Machine-learning estimates for known or invented materials (not simulated directly)

When calcium bromide (CaBr2) (No. 62) is calculated with ML-r²SCAN and r²SCAN+rVV10, the high-frequency relative permittivity is 3.19.

When InAs/AlAs0.875P0.125 on In0.5625Al0.4375P(001) is calculated with ML-HSE06 + SOC (remark: this method failed a lab check), the band offset VBM(first layer) − VBM(second layer) is 0.87 eV.

When ZrNi3 in contact with 6H-SiC(000-1) is calculated with ML-DFT-r2SCAN, the interfacial energy is 1.32 J m⁻².

When the (001) face of RbCeGeS4 (No. 11) is calculated with ML-r²SCAN+rVV10, the surface energy γ is 0.26 J m⁻².

When the (100) face of cobalt tin fluoride (Co3SnF12) (No. 1) (from the bulk band edges) is calculated with ML-DFT-HSE06, the IP is 10.09 eV.

We ran ML-r²SCAN+U on Sr2MoO4 (Pbca) and found that its bulk modulus B0 is 129 GPa.

When the v_Y^{×} defect in Y-Mo-Ga compound Y2Mo3Ga4 (No. 14) (Y-rich conditions) is calculated with ML-DFT-r2SCAN, the energy of formation is 3.61 eV.

We ran ML-DFT-r2SCAN on the (11-23) face of samarium manganese platinum oxide (Sm2MnPtO6) (No. 146) (from the bulk band edges) (remark: 4f levels left out) and found that its IP is 5.05 eV.

When the v_Cs defect in cesium gold arsenide (Cs3Au3As2) (No. 166) is calculated with ML-r²SCAN+rVV10 with HSE06 band edges (remark: further charges may be stable), the transition level ε(+/0) measured from the VBM is 0.01 eV.

When the Ag-V-W-In compound Ag2V2W2In (No. 139) is calculated with ML-DFT (LDA), the bulk modulus B0 is 171 GPa.

When NbON (No. 14) is calculated with ML-DFT-r2SCAN, the high-frequency dielectric constant ε∞ (r2SCAN) is 9.4.

When TiSi2 in contact with O-terminated diamond(100) is calculated with ML-DFT-r2SCAN, the interfacial energy is -3.87 J m⁻².

We ran ML-DFT-r2SCAN on the La-Ag compound La8Ag (No. 139) and found that its bare plasma frequency ωpl is 3.13 eV.

We ran ML-r²SCAN+rVV10 with HSE06 band edges on a film of Pd(111) on CaWO4(001) and found that its Schottky barrier height for electrons is 1.77 eV.

When amorphous Al-Mg-O (cation ratio Al:Mg = 85:15) is calculated with ML-r²SCAN+rVV10 (remark: a learned potential made the glass), the elastic modulus (E) is 151 GPa.

We ran ML-DFT-r2SCAN on the (213) face of Pd-Y compound PdY2 (No. 140) and found that its work function Φ is 3.15 eV.